PdSnTm (Pnma, no. 62)
functional: ML-r2SCAN
⟨ε2^inter⟩ (800–2500 nm): 21.8

AuIr2Ta2 (P4/mbm, no. 127)
functional: ML-r2SCAN
⟨ε2^inter⟩ (800–2500 nm): 34.3

Be2F2NiTe2 (P-4m2, no. 115)
functional: ML-r2SCAN
⟨ε2^inter⟩ (800–2500 nm): 5.6

MnN3Ni8Zn3 (Pm-3m, no. 221)
functional: ML-r2SCAN
⟨ε2^inter⟩ (800–2500 nm): 27.8

Co5Sn4Pt5 (P-31c)
functional: ML-r2SCAN
⟨ε2^inter⟩ (800–2500 nm): 38.8

Nb4Mo5 (C2/m)
functional: ML-r2SCAN
⟨ε2^inter⟩ (800–2500 nm): 43.1

In5PtY (P4/mmm, no. 123)
functional: ML-r2SCAN
⟨ε2^inter⟩ (800–2500 nm): 31.2

CrRh4Sc2Sm (P4/mmm, no. 123)
functional: ML-r2SCAN
⟨ε2^inter⟩ (800–2500 nm): 46.6

AgAu4Sc (C2/m, no. 12)
functional: ML-r2SCAN
⟨ε2^inter⟩ (800–2500 nm): 30.0

As2CaFe (Pnma, no. 62)
functional: ML-r2SCAN
⟨ε2^inter⟩ (800–2500 nm): 18.7

Ir2Mg2PtY3Zn (Amm2, no. 38)
functional: ML-r2SCAN
⟨ε2^inter⟩ (800–2500 nm): 43.9

Co2NiSe6 (C2/m, no. 12)
functional: ML-r²SCAN+rVV10
⟨ε2^inter⟩ (800–2500 nm): 23.0

Cs2GaPd (Fm-3m, no. 225)
functional: ML-r2SCAN
⟨ε2^inter⟩ (800–2500 nm): 13.1

Ba2Pd3SiSb4 (Imm2)
functional: ML-r²SCAN+rVV10
⟨ε2^inter⟩ (800–2500 nm): 27.2

Al3Bi4HfPd10Y2 (F-43m, no. 216)
functional: ML-r2SCAN
⟨ε2^inter⟩ (800–2500 nm): 35.2

Al2Au4Pd3 (C2/m, no. 12)
functional: ML-r2SCAN
⟨ε2^inter⟩ (800–2500 nm): 33.8

In4PdZr5 (P4/mmm, no. 123)
functional: ML-r2SCAN
⟨ε2^inter⟩ (800–2500 nm): 30.6

InRu2Sr2 (C2/c, no. 15)
functional: ML-r2SCAN
⟨ε2^inter⟩ (800–2500 nm): 24.0

InMgZr (Amm2, no. 38)
functional: ML-r2SCAN
⟨ε2^inter⟩ (800–2500 nm): 28.6

MnRuS6Tl (P312, no. 149)
functional: ML-r2SCAN
⟨ε2^inter⟩ (800–2500 nm): 11.6

Rh5Ge3 (Cmce)
functional: ML-r2SCAN
⟨ε2^inter⟩ (800–2500 nm): 40.5

Bi4Pr5Te (I4/m, no. 87)
functional: ML-r²SCAN+rVV10
⟨ε2^inter⟩ (800–2500 nm): 3.7

Bi4Ge8In5Tl5 (P3m1, no. 156)
functional: ML-r2SCAN
⟨ε2^inter⟩ (800–2500 nm): 46.5

AsCaPtSb (P4/mbm, no. 127)
functional: ML-r2SCAN
⟨ε2^inter⟩ (800–2500 nm): 30.6

Ag7In2Sr3 (R-3m, no. 166)
functional: ML-r2SCAN
⟨ε2^inter⟩ (800–2500 nm): 49.5

Ag3In2Pu6Sn4Zn6 (C2/m, no. 12)
functional: ML-r2SCAN
⟨ε2^inter⟩ (800–2500 nm): 38.8

Ru4Si12Sr (R32, no. 155)
functional: ML-r2SCAN
⟨ε2^inter⟩ (800–2500 nm): 23.0

Y10TeSe3 (P21/m)
functional: ML-r²SCAN+rVV10
⟨ε2^inter⟩ (800–2500 nm): 28.9

InSiZr (Pmma, no. 51)
functional: ML-r2SCAN
⟨ε2^inter⟩ (800–2500 nm): 29.4

LiSbSn (P4/nmm, no. 129)
functional: ML-r²SCAN+rVV10
⟨ε2^inter⟩ (800–2500 nm): 38.6

Ca2Ni (Pnma, no. 62)
functional: ML-r2SCAN
⟨ε2^inter⟩ (800–2500 nm): 32.4

Al3Eu3PdV2 (P-62m, no. 189)
functional: ML-r2SCAN
⟨ε2^inter⟩ (800–2500 nm): 35.6